Surrogate-model predictions

Compound, Space group, Case, Method, Result
θ-Al2O3, -, Ta interstitial with charge +5, estimated r2SCAN, long-range migration barrier 2.33 eV
Sc2O3, Ia-3, "interstitial Co atom in the 0 charge state, bixbyite", ML-estimated HSE06, migration barrier 0.74 eV
monoclinic ZrO2, -, mobile interstitial Mn in charge state 0, surrogate r2SCAN, diffusion barrier 2.56 eV
zinc-blende AlAs, -, +1 state of diffusing F interstitials, ML-predicted HSE06, migration energy 2 eV
SiC, -, "Mg_Si–V_Si pair carrying total charge -2, 4H", ML-HSE06, migration barrier 4.01 eV
HfSiO4, I41/amd, "boron migration by the interstitial mechanism, zircon-type, charge +1", ML-estimated r2SCAN, migration barrier 0.86 eV
LiTaO3, R3c, "Mn(i), q = 0, rhombohedral", estimated r2SCAN, migration energy 0.93 eV
zinc-blende CdTe, -, S on interstitial sites [0], ML-estimated HSE06, hopping barrier for long-range diffusion 0.63 eV
polar orthorhombic HfO2, -, P_Hf + V_Hf complex in charge state -3, surrogate r2SCAN, migration barrier 3.63 eV
GaN, -, "Fe interstitial [+3], wurtzite", estimated r2SCAN, long-range migration barrier 1.49 eV
C, Fd-3m, "diffusing Si interstitials [-2], diamond-cubic", ML-estimated r2SCAN, migration barrier 4.58 eV
Si3N4, P63/m, "0 state of C substituting N and migrating via a N vacancy, β-phase", ML-estimated HSE06, hopping barrier for long-range diffusion 5.18 eV
Ga2O3, C2/m, "mobile interstitial Ag with charge +2, β-phase", ML-HSE06, migration barrier 0.34 eV
zinc-blende GaP, -, P-site As with an adjacent P vacancy in the -3 charge state, surrogate HSE06, long-range migration barrier 2.97 eV
bixbyite In2O3, -, Se(i) with charge +2, ML-predicted HSE06, migration barrier 1.35 eV
zinc-blende ZnS, -, "F_int, q = +1", ML-estimated HSE06, energy barrier for diffusion (excluding formation) 1.87 eV
YOF, R-3m, "Ca migration by the interstitial mechanism, rhombohedral, charge +2", ML-HSE06, long-range migration barrier 1.67 eV
Ge, -, "Sn_Ge with a neighbouring V_Ge in charge state 0, diamond-cubic", ML-predicted HSE06, activation energy for migration 1.15 eV
BAs, F-43m, "O migration by the interstitial mechanism, zinc-blende, charge -2", surrogate r2SCAN, energy barrier for diffusion (excluding formation) 1.69 eV
MgO, Fm-3m, "interstitial selenium diffusion, rock-salt, charge +2", surrogate r2SCAN, long-range migration barrier 1.35 eV
ZnSe, -, "Zr substituting Zn and migrating via a Zn vacancy in charge state 0, zinc-blende", ML-estimated r2SCAN, kinetic barrier to long-range diffusion 1.59 eV
Mo, Im-3m, "In migration by the vacancy mechanism, bcc, on Mo's site, paired with a vacancy of Mo", surrogate r2SCAN, rate-limiting migration barrier 1.68 eV
Y3Al5O12, -, "B interstitial in the +1 charge state, garnet", ML-estimated r2SCAN, migration enthalpy 1.27 eV
bixbyite Y2O3, -, Mg_int carrying total charge 0, ML-r2SCAN, hopping barrier for long-range diffusion 1.11 eV
MoS2, P63/mmc, "interstitial Ta diffusion, bulk 2H, charge 0", ML-predicted HSE06, migration barrier 1.55 eV
InGaAs2, P-4m2, "Re migration by the interstitial mechanism, ordered zinc-blende, charge +2", ML-predicted HSE06, migration barrier 0.99 eV
fluorite CaF2, -, Si(Ca) diffusing via V(Ca) in the 0 charge state, estimated HSE06, migration barrier 2.05 eV
Cu2O, -, "interstitial Au atoms [+1], cuprite", estimated r2SCAN, migration barrier 0.47 eV
BeO, P63mc, "Sr on the Be site paired with a Be vacancy, q = -2, wurtzite", ML-r2SCAN, migration barrier 2.39 eV
InP, -, "interstitial K with charge +1, zinc-blende", ML-predicted r2SCAN, migration barrier 1.17 eV
WS2, P63/mmc, "Be(i) in charge state +2, bulk 2H", ML-estimated HSE06, kinetic barrier to long-range diffusion 0.63 eV
TiO2, -, "substitutional Te on the O sublattice diffusing with a O vacancy carrying total charge 0, anatase", ML-estimated HSE06, diffusion barrier 3 eV